ML estimates for real and hypothetical materials (not first-principles results)

Compound & Space group & System & Theory & Remark & Result \\
\hline
CaMg4Al3PN8 & Pmn21 & Bi on N's site, in the growth that favours it most & ML-r2SCAN with HSE06 band edges & further charges may be stable & defect formation energy E^f for a mid-gap Fermi level 5.25 eV \\
BeSnAsP & Cc, no. 9 & Hf incorporated on the Sn sublattice (Hf_Sn) & an ML model of the study of a defect (r2SCAN, against HSE06's band edges) & further charges may be stable & formation energy of the defect with the Fermi level at mid-gap, under growth conditions that favour it 1.97 eV \\
In3AsP2 & Cc, no. 9 & Ge incorporated on the P sublattice (Ge_P), optimal growth conditions for forming the defect & ML-r2SCAN+rVV10 with HSE06 band edges & further charges may be stable & defect formation energy E^f for a mid-gap Fermi level 0.68 eV \\
Ag2ZrSe2S & C2/m, no. 12 & H interstitial (H_i) & an ML model of the study of a defect (r2SCAN+rVV10, against HSE06's band edges) & further charges may be stable & formation energy of the defect with the Fermi level at mid-gap, under growth conditions that favour it 1.50 eV \\
Sr4Ta2O9 & P21/c, no. 14 & interstitial Ta (Ta_i), optimal growth conditions for forming the defect & ML-r2SCAN with HSE06 band edges & further charges may be stable & defect formation energy E^f for a mid-gap Fermi level -0.46 eV \\
La4Si3O12 & C2 & interstitial La, in the growth that favours it most & ML-r2SCAN with HSE06 band edges & further charges may be stable & defect formation energy E^f for a mid-gap Fermi level 1.36 eV \\
BeMoO4 & F-43m & F on O's site, in the growth that favours it most & ML-r2SCAN with HSE06 band edges & further charges may be stable & defect formation energy E^f for a mid-gap Fermi level 1.00 eV \\
CaSb4Te7 & P-3m1, no. 164 & H interstitial (H_i), optimal growth conditions for forming the defect & ML-r2SCAN with HSE06 band edges & further charges may be stable & defect formation energy E^f for a mid-gap Fermi level 1.66 eV \\
Cu2ZnSnSeS3 & P1, no. 1 & F incorporated on the Se sublattice (F_Se), optimal growth conditions for forming the defect & ML-r2SCAN with HSE06 band edges & further charges may be stable & defect formation energy E^f for a mid-gap Fermi level 1.21 eV \\
Al2InAg3Te2Se4 & C2/m, no. 12 & Se vacancy (V_Se), optimal growth conditions for forming the defect & ML-r2SCAN+rVV10 with HSE06 band edges & further charges may be stable & defect formation energy E^f for a mid-gap Fermi level 1.47 eV \\
Sr2Sc2(B2O5)(BO3)2 & C2/c & B vacancy, in the growth that favours it most & ML-r2SCAN with HSE06 band edges & further charges may be stable & defect formation energy E^f for a mid-gap Fermi level 2.78 eV \\
Bi14Mo5O36 & C2 & N on O's site, in the growth that favours it most & ML-r2SCAN with HSE06 band edges & further charges may be stable & defect formation energy E^f for a mid-gap Fermi level 2.57 eV \\
VBe16Ge15As32 & P-4 & Ge vacancy, in the growth that favours it most & ML-r2SCAN+rVV10 with HSE06 band edges & further charges may be stable & defect formation energy E^f for a mid-gap Fermi level 1.85 eV \\
Ba2SiO4 & Pnma, no. 62 & K incorporated on the Ba sublattice (K_Ba), optimal growth conditions for forming the defect & ML-r2SCAN with HSE06 band edges & further charges may be stable & defect formation energy E^f for a mid-gap Fermi level -1.22 eV \\
MgBe2Te3 & Cc, no. 9 & Te vacancy (V_Te), optimal growth conditions for forming the defect & ML-r2SCAN+rVV10 with HSE06 band edges & further charges may be stable & defect formation energy E^f for a mid-gap Fermi level 3.05 eV \\
Zn3(AsO4)2 & P21/c, no. 14 & Ru incorporated on the Zn sublattice (Ru_Zn), optimal growth conditions for forming the defect & ML-r2SCAN with HSE06 band edges & further charges may be stable & defect formation energy E^f for a mid-gap Fermi level 1.30 eV \\